These calculated values have been blurred a little, so none is exact

| Formula | Symmetry | System | Method | Remark | Result |
|---|---|---|---|---|---|
| HfZrO4 | Pc | substitutional C on the O site with the Si_Hf substitutional defect as its nearest neighbour, an ordered alloy | approximate HSE06 | - | neutral-state association energy 2.02 eV |
| β-Ga2O3 | - | Sn_Ga substitutional defect in the first coordination shell of Cl at a site normally held by O | approximate HSE06 | - | energy gain upon Cl_O(+1) + Sn_Ga(+1) → Cl_O–Sn_Ga(+2) -0.34 eV |
| alpha-quartz SiO2 | P3221 | substitutional C on the O site directly beside C on the O sublattice | approximate HSE06 | C_O–C_O(-2) has rearranged away from the named sites | binding energy (positive if they attract) (C_O(-1) + C_O(-1) → C_O–C_O(-2)) 1.36 eV |
| 2H-WS2 | P63/mmc | nitrogen on the sulfur site paired with a Re_W substitution | approximate HSE06 | the donor level of Re_W is probably too deep | binding energy (positive if they attract) (Fermi level at the valence band's top) 0.2 eV |
| zinc-blende GaP | - | Si_Ga-V_P pair | approximate HSE06 | Si_Ga–v_P can rearrange into a lower defect; v_P can rearrange into a lower defect | binding energy of the 0 complex 0.38 eV |
| sapphire (Al2O3) | - | one La atom in place of a host Al atom in the first coordination shell of a single O vacancy | approximate HSE06 | a lower state of La_Al–v_O(+3) may be missing | fixed-charge binding energy (q = +3) 1.81 eV |
| HfO2 | Pca21 | C substituting for O and Ta on the Hf sublattice side by side | approximate HSE06 | - | binding energy (positive if they attract) (between neutral defects) 2.5 eV |
| cubic Y2O3 | Ia-3 | Al on Y's site next to Hf on Y's site | approximate HSE06 | - | Fermi-level-dependent binding energy at the conduction band's bottom -0.04 eV |
| 4H-SiC | - | sulfur substitutional on carbon neighboring a vanadium substitutional on silicon | approximate HSE | - | pair binding energy (positive means attraction) for S_C⁺ + vanadium_Si⁻ -> (S_C–vanadium_Si)⁰ 1.05 eV |
| diamond cubic Si | Fd-3m | nearest-neighbor pair of Zn on the Si site and As on the Si site | approximate HSE06 | - | complex binding energy for total charge -1 1.43 eV |
| rhombohedral LaAlO3 | - | vacancy left by a missing La atom adjacent to the Sr-on-La substitution | approximate HSE06 | - | binding energy (Fermi level at the conduction band's bottom) -0.81 eV |
| zinc-blende GaAs | - | B at a Ga site next to a Ga vacancy | approximate HSE06 | B_Ga–v_Ga can rearrange into a lower defect; v_Ga can rearrange into a lower defect | binding energy (positive if they attract) (Fermi level at mid-gap) -0.03 eV |
| CuAu-type InGaAs2 | - | Te occupying one As site and Zn substituting for Ga on neighbouring sites, an ordered alloy | approximate HSE06 | - | binding energy (positive if they attract) (Te_As(+1) + Zn_Ga(-1) → Te_As–Zn_Ga(0)) 0.78 eV |
| hafnon (HfSiO4) | - | fluorine in place of one oxygen atom paired with substitutional nitrogen on the oxygen sublattice | approximate HSE06 | - | complex binding energy, F_O(+1) + N_O(0) → F_O–N_O(+1) 0.19 eV |
| cassiterite (SnO2) | - | first-neighbour pair formed by the Zn_Sn substitutional defect and In occupying one Sn site | approximate HSE06 | the host may rearrange around In_Sn–Zn_Sn(0) | binding energy (positive if they attract) (between neutral defects) 1.28 eV |
| monoclinic ZrO2 | - | nearest-neighbour configuration of Ti on the Zr sublattice and a single Si atom replacing Zr | approximate HSE06 | some electrons of Si_Zr–Ti_Zr(-3) may be the host's own; some electrons of Si_Zr(-2) may be the host's own | binding energy for E_F pinned at the conduction band's bottom -0.19 eV |
| orthorhombic Si2N2O | - | P on Si's site next to P on Si's site | approximate HSE06 | - | charge-conserving binding energy for P_Si(+1) + P_Si(+1) → P_Si–P_Si(+2) -1.03 eV |
| MgO | Fm-3m | B-on-Mg substitution immediately neighbouring the Ga_Mg substitutional defect | approximate HSE06 | - | binding energy in the neutral charge state 1.43 eV |
| cubic diamond (C) | - | one H atom in an interstitial position next to Mg substituting for C | approximate HSE06 | - | binding energy (positive if they attract) (between neutral defects) 3.53 eV |
| zinc-blende CdTe | - | complex of a single In atom replacing Cd and Ga at a site normally held by Cd at nearest-neighbour separation | approximate HSE06 | - | binding energy of the 0 complex 0.43 eV |
| β-Si3N4 | - | V_Si defect and a single C atom replacing Si on neighbouring sites | approximate HSE06 | C_Si–v_Si(+1) can rearrange into a lower defect; the host may rearrange around C_Si–v_Si(+1); C_Si–v_Si can rearrange into a lower defect; v_Si can rearrange into a lower defect | binding energy (positive if they attract) (C_Si(+1) + v_Si(0) → C_Si–v_Si(+1)) 2.73 eV |
| wurtzite AlN | - | interstitial N atom immediately neighbouring the O-on-N substitution | approximate HSE06 | - | binding energy evaluated at mid-gap 1.07 eV |
| zinc-blende ZnSe | - | nearest-neighbour configuration of Cl on the Se sublattice and a vacant Se site | approximate HSE06 | the host may rearrange around Cl_Se–v_Se(+1) | binding energy of the pair in charge state +1 0.05 eV |
| wurtzite GaN | P63mc | complex of the F_i defect and the Sc-on-Ga substitution at nearest-neighbour separation | approximate HSE06 | Sc_Ga–F_i(+1) can rearrange into a lower defect; Sc_Ga–F_i can rearrange into a lower defect; the host may rearrange around Sc_Ga–F_i(+1); F_i can rearrange into a lower defect | complex binding energy, Sc_Ga(0) + F_i(+1) → Sc_Ga–F_i(+1) 0.4 eV |
| rutile GeO2 | - | interstitial H immediately neighbouring the Ga-on-Ge substitution | approximate HSE06 | - | neutral binding energy 4.38 eV |
| germanium | - | Sn on Ge's site next to interstitial O | approximate HSE06 | - | binding energy of the neutral pair -0.23 eV |
| CaF2 | Fm-3m | nearest-neighbor pair of the fluorine vacancy and oxygen on the fluorine site | approximate HSE06 | the host may rearrange around O_F–v_F(+2); the host may rearrange around O_F(+1) | association energy for O_F(+1) + v_F(+1) → O_F–v_F(+2) 0.04 eV |
| InGaZnO4 | P2/m | vacant O site beside an O vacancy, an ordered alloy | approximate HSE06 | - | fixed-charge binding energy for v_O(0) + v_O(+2) → v_O–v_O(+2) 1.29 eV |
| SiGe, ordered as zinc blende (the real alloy is random) | - | complex of a boron atom occupying a germanium site and a silicon vacancy | approximate HSE06 | - | binding energy (positive if they attract) (B_Ge(-1) + v_Si(-1) → B_Ge–v_Si(-2)) -0.44 eV |
| anatase TiO2 | I41/amd | Mg_Ti-N_O complex | approximate HSE06 | - | neutral-state association energy 3.11 eV |
| hexagonal La2O3 | - | Hf_La substitutional defect immediately neighbouring a single Sr atom replacing La | approximate HSE06 | a level of Hf_La(0) may be missing | charge-neutral pair binding energy 4.3 eV |
| tetragonal SrTiO3 | - | lanthanum in place of one strontium atom next to a vacancy on the strontium site | approximate HSE06 | sensitive to the host's soft mode; the perfect host can distort, which the reference lacks | association energy for La_Sr(+1) + v_Sr(-2) → La_Sr–v_Sr(-1) 0.09 eV |